Neural-network predictions:

Within ML-r²SCAN, Sc2S3 [P-3m1, #164] is found to have a K0 of 34 GPa. Within ML-r²SCAN, PdRb6Ge2 [R-3m, #166] is found to have a K0 of 11 GPa.